{"compound": "Si–Nb–Ge–O glass (15.5 at.% Si, 10.4 at.% Nb, 5.7 at.% Ge and 68.4 at.% O)", "method": "ML-r2SCAN", "remark": "a learned potential made the glass", "low-frequency dielectric constant": 7.3}